Machine-learning estimates, not calculations

ML-estimated HSE06 hybrid DFT predicts that a complex of interstitial chlorine and interstitial manganese (Clᵢ–Mnᵢ) in α-stannous oxide has a binding energy of the complex (Clᵢ⁻¹ + Mnᵢ⁺¹ → (Clᵢ–Mnᵢ)⁰, isolated defects minus complex) of 0.87 eV.

ML-HSE06 hybrid DFT predicts that As on O's site next to interstitial Cu in MgO (Fm-3m) has a binding energy of the complex (As_O⁺² + Cuᵢ⁺² → (As_O–Cuᵢ)⁺⁴, isolated defects minus complex) of -0.61 eV.

surrogate HSE06 hybrid DFT predicts that a complex of a tungsten-on-aluminum substitution and interstitial copper (W_Al–Cuᵢ) in alpha-aluminium oxide (R3̄c) has a binding energy of the complex (W_Al⁺² + Cuᵢ⁺² → (W_Al–Cuᵢ)⁺⁴, isolated defects minus complex) of -1.08 eV.

ML-estimated HSE06 hybrid DFT predicts that a complex of an indium-on-zirconium substitution and interstitial nitrogen (In_Zr–Nᵢ) in zircon-type ZrSiO₄ has a binding energy of the complex (In_Zr⁻¹ + Nᵢ⁺³ → (In_Zr–Nᵢ)⁺², isolated defects minus complex) of 1.88 eV.

surrogate HSE06 hybrid DFT gives a complex of a tantalum-on-zirconium substitution and interstitial carbon (Ta_Zr–Cᵢ) in m-zirconium oxide a binding energy of the complex (Ta_Zr⁰ + Cᵢ⁻² + e⁻ → (Ta_Zr–Cᵢ)⁻³, isolated defects minus complex) of 0.59 eV.

ML-HSE06 hybrid DFT predicts that a complex of a beryllium-on-germanium substitution and a tin-on-germanium substitution (BeGe–SnGe) in tetragonal germanium oxide has a binding energy of the complex (E_F at the CBM, isolated defects minus complex) of 0.13 eV.

ML-predicted HSE06 hybrid DFT predicts that interstitial Cr next to interstitial Cu in monoclinic HfO2 (P21/c) has a binding energy of the complex (Fermi level at the host's own trapped hole's level, isolated defects minus complex) of -1.81 eV.

estimated HSE06 hybrid DFT predicts that a complex of boron at a substitutional site and interstitial potassium (B_Ge–Kᵢ) in germanium has a binding energy of the complex (B_Ge⁻¹ + Kᵢ⁺¹ → (B_Ge–Kᵢ)⁰, isolated defects minus complex) of 0.29 eV.

estimated HSE06 hybrid DFT predicts that F on O's site next to interstitial Na in β-Ga2O3 (C2/m) has a binding energy of the complex (F_O⁺¹ + Naᵢ⁺¹ + 2 e⁻ → (F_O–Naᵢ)⁰, isolated defects minus complex) of -0.34 eV.

surrogate HSE06 hybrid DFT predicts that a complex of a silicon-on-indium substitution and interstitial hydrogen (Si_In–Hᵢ) in cubic indium sesquioxide has a binding energy of the complex (neutral pair from neutral constituents, isolated defects minus complex) of 0.3 eV.

ML-estimated HSE06 hybrid DFT gives Pt on Si's site next to interstitial Co in diamond cubic Si (Fd-3m) a binding energy of the complex (Pt_Si⁻¹ + Coᵢ⁺¹ → (Pt_Si–Coᵢ)⁰, isolated defects minus complex) of 0.99 eV.

ML-predicted HSE06 hybrid DFT predicts that Be on Hf's site next to K on Zr's site in HfZrO4 (Pc) (an ordered alloy) has a binding energy of the complex (neutral pair from neutral constituents, isolated defects minus complex) of 2.51 eV.